Learned estimates of DFT results for materials that may not exist (not first-principles results).

| compound | symmetry | system | functional | remark | result |
|---|---|---|---|---|---|
| monoclinic LuAl(SO4)Cl·2H2O | P2_1/m | - | ML-hybrid DFT (HSE06) | - | estimated band-gap energy 6.13 eV |
| tetragonal ordered AlAs0.5P0.5 | P-4m2 | - | ML-hybrid DFT (HSE06) | - | clamped-ion dielectric permittivity ε(∞) 7.61 |
| bilayer TiNbTe4 | - | - | ML-r2SCAN+rVV10 | this method failed a lab check | interlayer separation energy 0.371 J/m² |
| trigonal Ti4SiB7 | P-3m1 | - | ML-DFT (r2SCAN) | - | Drude plasma energy ħΩ_p 3.68 eV |
| Hf2Si on GaN(0001) | - | - | ML-r2SCAN with HSE06 band edges | this method failed a lab check | n-type Schottky barrier 0.49 eV |
| tetragonal BeCuAgGeS4 | I-4 | neutral sulfur-site vacancy, sulfur chemical potential at its upper limit | ML-DFT (r2SCAN) | - | energy of formation 2.12 eV |
| tetragonal Sn3Ca4O10(001) | I4/mmm | - | ML-DFT (r2SCAN) | - | IP 5.10 eV |
| Cd0.5Mg0.5Te/CdS0.1875Se0.3125Te0.5 on MgS0.125Se0.0625Te0.8125(001) | - | - | ML-HSE06 with spin–orbit coupling | this method failed a lab check | valence band offset of Cd0.5Mg0.5Te with respect to CdS0.1875Se0.3125Te0.5 0.05 eV |
| Ti3Rh5 on a ZnTe(001) substrate | - | - | ML-r2SCAN with HSE06 band edges | this method failed a lab check | n-type Schottky barrier 1.35 eV |
| amorphous Ca49Si33Ti18 oxynitride with 47% N | - | - | ML-r2SCAN+rVV10 | a learned potential made the glass | gravimetric density 3.11 g cm⁻³ |
| trigonal Ti2BiO6 | P-31m | - | ML-DFT (r2SCAN) | - | shear modulus 84 GPa |
| tetragonal HgMgSi2As4 | I-4 | interstitial carbon atom | an ML model of the study of a defect (r2SCAN, against HSE06's band edges) | further charges may be stable | energy of formation of the defect with the Fermi energy at the gap centre, in the growth limit that favours it 4.01 eV |
| orthorhombic Pd2RhTh(100) | Cmcm | - | ML-r2SCAN+rVV10 | - | work function 4.12 eV |
| P21/m ZrS3(001) on C2/m AlWO4(20-1) | - | - | ML-r2SCAN+rVV10 | this method failed a lab check | work of interfacial separation 0.27 J/m² |
| face-centered cubic Pd(110)/hexagonal YCuO2(11-20) | - | - | ML-r2SCAN+rVV10 with HSE06 band edges | this method failed a lab check | n-type Schottky barrier 2.52 eV |
| tetragonal MgN2H4 | I4_1/amd | - | ML-DFT (r2SCAN) | - | effective hole mass 2.38 m₀ |
| film of orthorhombic inverse perovskite Sr3SiO(010) on monoclinic InTaO4(010) | - | - | ML-r2SCAN+rVV10 with HSE06 band edges | - | valence band offset of Sr3SiO with respect to InTaO4 4.44 eV |
| CsTlCoCl4 | C2 | - | ML-hybrid DFT (HSE06) | - | clamped-ion dielectric permittivity ε(∞) 3.02 |
| Al3Sc(111)–Sn-terminated SrSnO3(010) (orthorhombic perovskite structure) interface | - | - | ML-r2SCAN+rVV10 | this method failed a lab check | work of separation (WoS) 2.44 J/m² |
| orthorhombic IrYNaO4(100) | Pnma | from the bulk band edges | ML-DFT (r2SCAN) | - | IP 2.91 eV |
| GdPt6Co4 | P6/mmm | - | ML-r2SCAN, quasi-harmonic to first order | - | αV/3 at 300 K (r2SCAN) 10.3 ppm/°C |
| Ti3Pt5 on an AlGaN2(000-1) substrate | - | - | ML-r2SCAN with HSE06 band edges | this method failed a lab check | n-type Schottky barrier 2.01 eV |
| interface of In0.25Ga0.75As0.625Sb0.375 with AlGaAs (12.5% Al), coherently strained to (001)-oriented GaSb | - | - | ML-HSE06 with spin–orbit coupling | this method failed a lab check | valence band offset of In0.25Ga0.75As0.625Sb0.375 with respect to Al0.125Ga0.875As 0.13 eV |
| orthorhombic Rh3BiFr20Se16F8 | Amm2 | - | ML-HSEsol | - | ΔEf -1.42 eV atom⁻¹ |